an ML model of the study of adsorption in HSE06 (starting from r²SCAN's structures) gives a HfIr2B2(111) slab (Fddd) a ΔE_H* (HSE06) of -0.83 eV.

an ML model of the study of adsorption in HSE06+D4 (starting from r²SCAN+rVV10's structures) predicts that a BiIr2S4(100) slab (C2/m) has a ΔE_ads of H (HSE06-D4) of -0.69 eV.